Surrogate-model predictions

We ran ML-HSE on S on O's site next to a vacancy of Mg in MgO (space group Fm-3m) (remark: shallow levels aren't counted) and found that its ε(2−/0) − Ev is 2.18 eV.